According to ML-HSE06 with spin–orbit coupling, the GaN–MgxZn1−xO (x = 0.1875) heterointerface on a (0001) GaN substrate (remark: this method failed a lab check) has a valence band offset (GaN relative to Mg0.1875Zn0.8125O) of 0.06 eV.

According to ML-DFT-r2SCAN, an Ag3Sb contact to GaN (10-10) has an energy per unit interface area of 1.47 J m⁻².

At the ML-DFT-r2SCAN level, Cr4YN4 (001) (I4/m, No. 87) shows a surface energy per unit area of 1.44 J m⁻².

At the ML-r2SCAN with HSE06 band edges level, H in an interstitial position in α-spodumene (AlLiSi2O6) (in the growth that favours it most) (remark: further charges may be stable) shows an E_form (EF at midgap) of 1.57 eV.